Throughout this document, values are a machine-learned model's estimates of what the named functional would produce, not calculations or measurements. Some random noise has been added.

With surrogate r2SCAN, the work of separation for Rh(111) on LiTaO3(10-10) (lithium niobate structure) with a sheet density of 4.3e14 Mg atoms per cm² trapped beneath the film (remark: not checked against measurements) is 1.6 J/m2.
The surrogate r2SCAN+rVV10 prediction for the relaxed interfacial work of separation of Ta(110)/baddeleyite-type HfO2(001) with 8.8e14 B atoms per square centimetre between film and substrate (remark: this method failed a lab check: a work of adhesion's change between two substrates) is about 2.0 J/m2.
The predicted relaxed work of adhesion for an overlayer of Na(110) on SrF2(111) (fluorite structure) with 5.6 atoms/nm² of Cl at the buried interface (remark: not checked against measurements), using surrogate r2SCAN, is 0.4 J/m2.
The entry for the NiAl(110)-on-α-MoB-type WB(112) interface carrying 1.0e15 atoms/cm² of C (remark: not checked against measurements) records the surrogate r2SCAN work of separation after relaxation as about 2.15 J/m².
Surrogate r2SCAN predicts the interfacial work of separation for the interface between Rh(111) and Ti-ended 312 MAX-type Ti3SiC2(0001) containing 0.89 ML of Cl (remark: not checked against measurements) to be 0.6 J/m2.
For the work of separation after relaxation for the Ni(001)-on-rutile-type RuO2(110) interface carrying 3.8 atoms/nm² of Si (remark: not checked against measurements), the surrogate r2SCAN value is 2.0 J/m².
If you need the relaxed work of separation for V(110) on orthorhombic perovskite-type LaInO3(100) with 3/4 ML of P between them (remark: this method failed a lab check: a work of adhesion's change between two substrates), surrogate r2SCAN+rVV10 gives about 1.16 J/m².
Our surrogate r2SCAN estimate of the film-substrate work of separation (including relaxation, with the impurity remaining on the surface where it is more stable) for the Cu(111)/LiF(110) (rock salt structure) interface after the addition of 9.0 atoms of B per square nanometre (remark: not checked against measurements) is about 0.32 J/m2.
The relaxed adhesion energy (work per area to split the interface, minimized over which surface keeps the impurity) for Ag(111)/rutile-type IrO2(100) with S at 7.1 atoms per nm² between film and substrate (remark: this method has passed no lab check, and failed one on pairs that react), according to surrogate r2SCAN+rVV10, is about 1.43 J/m².
The value we adopt for the surrogate r2SCAN+rVV10 work of separation of a layer of W(110) on a substrate of TaN(001) (rock salt structure) with Zr at a coverage of 1/4 ML sandwiched between them (remark: this method has passed no lab check, and failed one on pairs that react) is about 2.4 J/m².
In surrogate r2SCAN+rVV10, the interfacial work of separation (both surfaces relaxed, impurity retained by the one that binds it more strongly) associated with an interface holding 5.5e14 Cl atoms per square centimetre between In(101) and Sr-ended cubic perovskite-type SrVO3(001) (remark: this method has passed no lab check, and failed one on pairs that react) is 0.63 J/m2.
For the Ru(0001)/rock salt-type ZrC(110) interface after the addition of a sheet density of 8.0e14 P atoms per cm² (remark: not checked against measurements), surrogate r2SCAN gives the film-substrate work of separation (including relaxation, with the impurity remaining on the surface where it is more stable) as 2.7 J/m2.
Surrogate r2SCAN | a layer of V(110) on a substrate of rock salt-type NaF(001) with Si at an areal density of 12.8 nm^-2 sandwiched between them (remark: not checked against measurements) | relaxed adhesion energy (work per area to split the interface, minimized over which surface keeps the impurity) | 0.1 J/m²
